Surrogate-model predictions for materials that may not exist

ML-r²SCAN+U predicts that monoclinic AlSr2SbO6 [C2/m] (at 300 K) has a lattice thermal conductivity κ_pure of isotopically pure material of 4.4 W m⁻¹ K⁻¹.